# Values estimated by a neural network for materials that may not exist

Crystal  Symmetry  Method  Electron effective mass m* [m₀]
Ba2CoTiO6  No. 12  ML-r2SCAN+U  13
Rb2RuCl5F  No. 107  ML-r2SCAN+rVV10  26
Mg2HfTa2N6  No. 12  ML-r²SCAN  0.5
CaP2O5  No. 63  ML-r²SCAN  1.0